crystal	space group	method	hole mass [m_e]
SiGeSe₃	R3̄, rhombohedral	ML-r2SCAN+rVV10	0.97